Neural-network predictions (not first-principles results).

orthorhombic Y4Ni3Ir (Pmm2) by ML-r²SCAN => highest plasma frequency 4.41 eV
orthorhombic AlZn4Si3Ni2Rh6 (Pmmn) by ML-r²SCAN => highest plasma frequency 4.74 eV